compound, method, remark, wetting angle θ [°]
Cd(0001) on top of RhSi(001), ML-r2SCAN+rVV10, this method failed a lab check, 0
Ni(111) on top of B-terminated Ta2B(001), ML-r2SCAN+rVV10, this method failed a lab check, 10
CuAu(101) on top of MgWO4(010), ML-r2SCAN+rVV10, this method failed a lab check, 125
Sr(111) on top of LaScO3(100), ML-r2SCAN+rVV10, this method failed a lab check, 0
Os(0001) on top of Ti-terminated Ti2AlN(0001), ML-r2SCAN+rVV10, this method failed a lab check, 40
Cr(110) on B-ended W2B(001) (CuAl2 structure), ML-r2SCAN+rVV10, this method failed a lab check, 59
Ta(110) on top of W2C(111), ML-r2SCAN+rVV10, this method failed a lab check, 55
V(110) on top of KTaO3(110), ML-r2SCAN+rVV10, this method failed a lab check, 101
Au(001) on top of La2O3(0001), ML-r2SCAN+rVV10, this method failed a lab check, 115
Ir(111) on MgF2(101) (rutile structure), ML-r2SCAN+rVV10, this method failed a lab check, 144
Pd(001) on GaN(10−10) (wurtzite structure), ML-r2SCAN+rVV10, this method failed a lab check, 81
Sn(100) on top of PtCoO2(11−20), ML-r2SCAN+rVV10, this method failed a lab check, 1
Zr(0001) on top of Nb2O5(111), ML-r2SCAN+rVV10, this method failed a lab check, 40
Ir(001) on top of RuSi(110), ML-r2SCAN+rVV10, this method failed a lab check, 63
CoAl(110) on top of Li3PO4(010), ML-r2SCAN+rVV10, this method failed a lab check, 142
W(110) on top of PdSi(111), ML-r2SCAN+rVV10, this method failed a lab check, 88